A fitted model's guesses (not calculations).

Within ML-r2SCAN+rVV10 with HSE06 band edges, the monolayer MoS2/Fe(100) interface (remark: this method failed a lab check) is found to have an electron barrier height of 0.55 eV.

Within ML-HSE06 with spin–orbit coupling, GaAs0.375Sb0.625/GaAs0.4375P0.5625 grown on Si0.5Ge0.5(001) (remark: this method failed a lab check) is found to have a ΔEv (first layer relative to the second layer) of 1.06 eV.